Surrogate-model predictions

compound & theory & ideal work of separation [J m-2] \\
\hline
cubic V(100) deposited on trigonal Ni$_2$In$_3$(01$\bar{1}$1) & ML-estimated r2SCAN+rVV10 & 3.62 \\